According to ML-r2SCAN+rVV10, Rh2P (100) (Fm-3m) deposited on PdCoO2 (0001) (R-3m), fit 2 (remark: this method failed a lab check) has a work per unit area to separate the interface into two free surfaces of 5.08 J m⁻².